Output of a DFT surrogate for known or invented materials

crystal & symmetry & case & theory & remark & result \\
\hline
BePt$_{4}$S$_{5}$ & I-4m2 & (111) surface plane, from the bulk band edges & ML-DFT-HSE06 & - & ionization energy 6.14 eV \\
BaAlNiCoO6 & Pc & at 300 K & ML-r2SCAN+U & - & lattice thermal conductivity κ$_{pure}$ of isotopically pure material 8.5 W/(m K) \\
Sr2ZnPdO5 & Cmc21 & Tb on Pd's site & ML-r2SCAN with HSE06 band edges & further charges may be stable; 4f levels left out & acceptor ionization energy (0/−) 0.38 eV \\
K$_{2}$La$_{3}$In$_{3}$Pd$_{3}$ & Pmmn & - & ML-DFT-r2SCAN & - & modulus of rigidity (G) 10.6 GPa \\
Y$_{2}$CuSe & R-3m & (0001) surface plane & ML-RPBE & - & H adsorption energy (RPBE) -0.79 eV \\
Rb$_{3}$BiBMo$_{3}$I$_{3}$O$_{21}$ & P-1 & - & ML-DFT-r2SCAN & - & low-frequency dielectric constant 15.6 \\
Mg$_{3}$MnPt$_{4}$ & Pmma & (010) surface plane & ML-DFT-r2SCAN & - & surface energy σ 1.59 J m⁻² \\
P4/nmm ThOTe(001) on Pbcn CaNb2O6(100) & - & - & ML-r2SCAN+rVV10 with HSE06 band edges & - & valence-band edge of the film above that of the substrate 0.26 eV \\
GaGe$_{2}$SbTe$_{6}$ & P1 & - & ML-r2SCAN+rVV10 & - & isotopically pure average lattice thermal conductivity at room temperature (r2SCAN, BTE) 0.97 W/(m K) \\
LaSiP$_{3}$ & P2$_{1}$/c & substitutional Se impurity at the P site (SeP) & ML-r2SCAN with HSE06 band edges & further charges may be stable & (+/0) thermodynamic transition level above the valence band edge 1.24 eV \\
Sr3As4 & Fdd2 & O on As's site & ML-DD-RSH-CAM & further charges may be stable & (+/0) thermodynamic transition level above the valence band edge 0.43 eV \\
Ba$_{4}$In$_{2}$Te$_{2}$Se$_{5}$ & P4/mbm & substitutional Mg impurity at the In site (MgIn), in the growth regime where the defect forms most readily & ML-r2SCAN+rVV10 with HSE06 band edges & further charges may be stable & defect formation energy E^f for a mid-gap Fermi level -0.09 eV \\
Cs$_{2}$LiFeF$_{6}$ & Fm-3m & (111) surface plane & ML-DFT-r2SCAN & - & ionization energy 5.54 eV \\
FePbO$_{3}$ & Pnma & (100) surface plane, from the bulk band edges & ML-DFT-r2SCAN & - & ionization energy 5.59 eV \\
CuMg$_{2}$AlTe$_{4}$ & I-4 & antisite Mg on the Al sublattice (MgAl) & ML-r2SCAN+rVV10 with HSE06 band edges & further charges may be stable & acceptor ionization energy (0/−) 0.26 eV \\
CaSc$_{2}$TiO$_{6}$ & R3 & Cu interstitial (Cu$_{\mathrm{i}}$) & ML-DFT-HSE06 & further charges may be stable & acceptor ionization energy (0/−) 4.49 eV \\